Estimates from a network trained on simulations for materials that may not exist (not simulated directly):

Calculations on Au1 Hf1 Ni2 (space group P4/mmm) with ML-r²SCAN yield a 33 component of the elastic stiffness tensor in Voigt notation of 266 GPa.

Calculations on C4 Co1 Dy2 (space group Ibam) with ML-r²SCAN yield a 33 component of the elastic stiffness tensor in Voigt notation of 320 GPa.

Calculations on Nb2 Ta1 Te8 V1 (space group R3m) with ML-r2SCAN+rVV10 yield a 33 component of the elastic stiffness tensor in Voigt notation of 48 GPa.

With ML-r²SCAN, we obtain for Ba1 Pt1 (space group P6_3/mmc) a 33 component of the elastic stiffness tensor in Voigt notation of 97 GPa.

Calculations on AlMgInSn2 (space group I-4m2) with ML-r²SCAN yield a 33 component of the elastic stiffness tensor in Voigt notation of 72 GPa.

With ML-r2SCAN+rVV10, we obtain for Al1 Na3 Sb4 Sr3 (space group P6_3mc) a 33 component of the elastic stiffness tensor in Voigt notation of 55 GPa.

Calculations on CsNb4O6 (space group P4/mmm) with ML-r²SCAN yield a 33 component of the elastic stiffness tensor in Voigt notation of 316 GPa.

With ML-r2SCAN+rVV10 and r2SCAN, we obtain for As1 K2 Mg2 P1 (space group P4mm) a 33 component of the elastic stiffness tensor in Voigt notation of 44 GPa.

With ML-r2SCAN+U, we obtain for Ba5 Fe2 O12 Rh1 W1 (space group P-1) a 33 component of the elastic stiffness tensor in Voigt notation of 209 GPa.

With ML-r²SCAN, we obtain for Al2 La1 Mg1 Mo1 (space group C2) a 33 component of the elastic stiffness tensor in Voigt notation of 138 GPa.

With ML-r²SCAN, we obtain for La3Ga3Si3NiPd5 (space group I-4m2) a 33 component of the elastic stiffness tensor in Voigt notation of 153 GPa.

Calculations on C1 Cu2 La2 Pt2 (space group R3) with ML-r²SCAN yield a 33 component of the elastic stiffness tensor in Voigt notation of 149 GPa.

With ML-r²SCAN, we obtain for Ca2 Cr1 Ti1 (space group Amm2) a 33 component of the elastic stiffness tensor in Voigt notation of 52 GPa.

With ML-r²SCAN, we obtain for Ca4TaFe5 (space group Pmc21) a 33 component of the elastic stiffness tensor in Voigt notation of 69 GPa.

With ML-r2SCAN+rVV10, we obtain for BaAgBiTe3 (space group P21/m) a 33 component of the elastic stiffness tensor in Voigt notation of 59 GPa.

Calculations on C10H10Cl2O3 (space group P-1) with ML-r2SCAN+rVV10 yield a 33 component of the elastic stiffness tensor in Voigt notation of 23 GPa.

With ML-r²SCAN, we obtain for HfRuRh2 (space group Amm2) a 33 component of the elastic stiffness tensor in Voigt notation of 379 GPa.

With ML-r²SCAN, we obtain for Al7 In1 La3 Mn2 (space group P4_2/mnm) a 33 component of the elastic stiffness tensor in Voigt notation of 119 GPa.

Calculations on Li3In2(PO4)3 (space group R-3) with ML-r2SCAN+U yield a 33 component of the elastic stiffness tensor in Voigt notation of 146 GPa.

Calculations on Mg2MnRhAs2 (space group Ibam) with ML-r²SCAN yield a 33 component of the elastic stiffness tensor in Voigt notation of 152 GPa.

With ML-r²SCAN, we obtain for Cu1 Nb1 Zn2 (space group P-1) a 33 component of the elastic stiffness tensor in Voigt notation of 233 GPa.

Calculations on Sr3LaSe4 (space group Cmmm) with ML-r2SCAN+rVV10 yield a 33 component of the elastic stiffness tensor in Voigt notation of 92 GPa.

Calculations on Pd9InAl2 (space group P4/mmm) with ML-r²SCAN yield a 33 component of the elastic stiffness tensor in Voigt notation of 202 GPa.

With ML-r²SCAN, we obtain for Co1 Ti7 (space group I4/mmm) a 33 component of the elastic stiffness tensor in Voigt notation of 154 GPa.